Values estimated by a neural network for real and hypothetical materials

- trigonal thallium strontium yttrium chloride (TlSrYCl6) (space group P-31c, #163): ML-r²SCAN+SOC spin splitting of the conduction band 0.0 meV
- tetragonal lead bromide fluoride (space group P4/nmm, #129): ML-r2SCAN meta-GGA zero-point energy (ZPE) 22.5 meV per atom
- orthorhombic ZnInAsTe (space group I212121, #24): ML-r2SCAN meta-GGA conduction-band density-of-states effective mass 0.059 m_e
- monoclinic Mg8Zn2In3Ni6Au14 (space group Pm, #6): ML-r2SCAN meta-GGA total solar absorptance of an opaque surface 29.8 %
- triclinic La6MgO4(PO4)4 (space group P-1, #2): ML-r2SCAN meta-GGA bulk modulus 106 GPa
- hexagonal yttrium monoantimonide (space group P-6m2, #187): ML-r2SCAN meta-GGA net magnetic moment μ 0.000 Bohr magnetons per atom
- tetragonal zinc gallium tin arsenide (ZnGa2SnAs4) (space group I-42m, #121), Ga antisite on the Zn site (Ga_Zn), in the growth that favours it most: ML-r²SCAN with HSE06 band edges (remark: further charges may be stable) formation energy at the VBM for charge state 0 0.55 eV
- SbIrSn2 (space group Cmcm): ML-r2SCAN meta-GGA reflectance at 450 nm 52.1 %
- trigonal barium aluminum tungsten oxide (Ba3Al2WO9) (space group P-3m1, #164): ML-r2SCAN meta-GGA effective mass of electrons along the crystallographic c axis 2.26 m_e
- ZrTi2Zn (space group P4/mmm): ML-r2SCAN meta-GGA cell volume per atom 18.0 Å³ per atom
- U3O6S2 (space group Amm2): ML-r²SCAN+U effective mass of electrons along the crystallographic c axis 13.6 m_e
- hexagonal ordered Gd2Al1.5Ga1.5B6 (space group P-62m, #189): ML-r2SCAN meta-GGA transport spin polarization -1 %
- Hf6Zr2C (space group Fm-3m): ML-r2SCAN meta-GGA localised surface plasmon Q factor (−ε1/ε2) for 633 nm light 0.21
- WIrGa2 (space group P4/mmm): ML-r2SCAN meta-GGA net magnetization 0.033 T
- orthorhombic silver zinc arsenide (Ag2ZnAs) (space group Pmm2, #25): ML-r2SCAN meta-GGA product of resistivity and electron mean free path along the most favourable axis 11.1 ×10⁻¹⁶ Ω m²
- amorphous Zn0.6In0.22Ge0.14Ga0.04O1.27: ML-r²SCAN+rVV10 (remark: a learned potential made the glass) cation coordination number (mean) 4.56
- GeGaS (space group Pnna): ML-r²SCAN+rVV10 C12 29 GPa
- BaZnIn2Ge (space group Imm2): ML-r2SCAN meta-GGA total solar absorptance of an opaque surface 41.7 %
- monoclinic ordered AgIn0.5Ga0.5TeSe (space group C2, #5): ML-r²SCAN+rVV10 frequency of the uppermost LO branch as q → 0 240 1/cm
- orthorhombic zirconium tin sulfide (ZrSn2S4) (space group Pbam, #55), at 300 K: ML-r²SCAN+rVV10 heat-capacity-weighted anharmonic phonon linewidth as a percentage of frequency 3.68
- ZrVSi2O7 (space group C2): ML-r²SCAN+U logarithmic volume derivative of the magnetic moment 0.08
- tetragonal intermetallic SrAg4Ga4 (space group I4/m, #87): ML-r2SCAN meta-GGA interband contribution to ε2 at 0.75 eV 41.4
- HfF2Br2 (space group P2/c): ML-r²SCAN+rVV10 gap to the next-higher conduction band 0.03 eV
- orthorhombic Nb5B2C2 (space group Cmce, #64): ML-r2SCAN meta-GGA CIE L* 77.8